# Machine-learning estimates

[ML-r2SCAN+rVV10 with HSE06 band edges] F-43m ZnS(100) on I4mm Pb2ZrTiO6(110) [perovskite (100)]: valence offset (film less substrate) = -0.02 eV
[ML-r2SCAN+rVV10 with HSE06 band edges] Ca3BiN(100)/Cs2PtCl6(111) interface: valence offset (film less substrate) = 2.90 eV
[ML-r2SCAN+rVV10 with HSE06 band edges] tetragonal HfO2(100)/Te2O5(10-1) interface, fit 2: valence offset (film less substrate) = 0.20 eV
[ML-r2SCAN+rVV10 with HSE06 band edges] hexagonal ZnS(0001)A [4H polytype]/Hf2N2S(0001) interface: valence offset (film less substrate) = -0.75 eV